Estimates for ideal, clean interfaces

Formula  Method  Remark  Interfacial work of separation [J m-2]
monoclinic Pt3Si(10-1)/tetragonal Hf5Te4(110) interface  surrogate r²SCAN+rVV10  -  2.01
tetragonal NbRu(101)/hexagonal Re(10-11) interface  surrogate r²SCAN+rVV10  -  5.93
cubic NdB6(111)/trigonal MgBr2(0001) interface  surrogate r²SCAN+rVV10  this method failed a lab check: work of separation  0.29
α-W(111)/rhombohedral NaInS2(10-14) interface  surrogate r²SCAN+rVV10  this method failed a lab check: work of separation  2.17
hexagonal MnAs(10-10)/body-centered cubic Li(100) interface  surrogate r²SCAN+rVV10  -  1.97
tetragonal TiAl3(101)/monoclinic NbAs2(20-1) interface  surrogate r²SCAN+rVV10  -  2.81
tetragonal MnGa(001)/cubic Ir3Ge7(100) interface  surrogate r²SCAN+rVV10  -  2.98
I-42d SiO2(100) on I4/mmm Ca4Sb2O(001)  surrogate r²SCAN+rVV10  -  1.3
Pnma HfSi(001) on Cmmm BiTi8O7(010)  surrogate r²SCAN+rVV10  -  1.94
tetragonal W2B(001)/face-centered cubic Pd(100) interface  surrogate r²SCAN+rVV10  -  5.89
cubic K2Se(110)/tetragonal BiOF(001) interface  surrogate r²SCAN+rVV10  -  0.45
orthorhombic perovskite NaMgF3(101)/hexagonal GaN(11-20) interface  surrogate r²SCAN+rVV10  -  1.52
L12 ScRh3(110)/cubic HfW2(111) interface  surrogate r²SCAN+rVV10  -  6.05
Fm-3m LuS(100) on Pca21 HfO2(100)  surrogate r²SCAN+rVV10  this method failed a lab check: work of separation  1.33
L12 Ni3Si(111)/cubic YPd3(111) interface  surrogate r²SCAN+rVV10  -  3.39
tetragonal K2PtCl4(001)/monoclinic TiS3(001) interface  surrogate r²SCAN+rVV10  -  0.19
Pm-3m ScPd3(100) on R-3m RbYS2(11-20)  surrogate r²SCAN+rVV10  this method failed a lab check: work of separation  1.24
body-centered cubic Li(111)/hexagonal WC(10-10) interface  surrogate r²SCAN+rVV10  -  2.93
Fm-3m ScSe(100) on P63/mmc Co(10-11)  surrogate r²SCAN+rVV10  -  2.13
Pm-3m K3OI(110) on P21/c Ba2TiO4(10-1)  surrogate r²SCAN+rVV10  -  0.59
P63/mmc Tc(10-11) on P4/mmm CoPt(100)  surrogate r²SCAN+rVV10  -  5.24
B1 KF(100)/orthorhombic Sn2S3(001) interface  surrogate r²SCAN+rVV10  -  0.19
hexagonal Ti2GaC(10-10)/tetragonal BAsO4(100) interface  surrogate r²SCAN+rVV10  this method failed a lab check: work of separation  1.57
orthorhombic FeB(210)/cubic TiIr3(100) interface  surrogate r²SCAN+rVV10  -  4.54